Ti3Cu6Bi10O27 (No. 33) / ML-DFT (r2SCAN) / hole mass 7.5 m_e
Zn4SnSe4S2 (No. 2) / ML-r2SCAN+rVV10 / hole mass 0.76 m_e
Cs2Na2BeAs2 (R-3m) / ML-r2SCAN+rVV10 / hole mass 1.79 m_e
PaNb2InPo2Ir2Ru (No. 122) / ML-DFT (r2SCAN) / hole mass 0.78 m_e
YVCo2Sb2 (No. 160) / ML-DFT (r2SCAN) / hole mass 1.53 m_e
Rb2LiFeSiAs4 (No. 1) / ML-r2SCAN+rVV10 / hole mass 2.01 m_e
K2Mo2O7 (P21/c) / ML-DFT (r2SCAN) / hole mass 6.7 m_e
Na3CaNdBr8 (No. 1) / ML-r2SCAN+rVV10 / hole mass 4.0 m_e
Ba2SmMg3Al4Sn2N11 (No. 2) / ML-DFT (r2SCAN) / hole mass 2.45 m_e
Ca2VO(AsO4)2 (C2/c) / ML-r2SCAN+U / hole mass 9.8 m_e
NaLiGa8B2O16 (No. 62) / ML-DFT (r2SCAN) / hole mass 8.9 m_e
CaSeF (No. 139) / ML-DFT (r2SCAN) / hole mass 1.02 m_e
Ba3Na9Ti8V4Se24 (No. 14) / ML-r2SCAN+rVV10 / hole mass 5.6 m_e
RbPb4(AsO4)3 (P63) / ML-r2SCAN+rVV10 / hole mass 4.3 m_e
C6H4F2O10Mn (C2/c) / ML-r2SCAN+rVV10 / hole mass 17.7 m_e
Bi2CoAlO6 (No. 146) / ML-r2SCAN+U / hole mass 2.76 m_e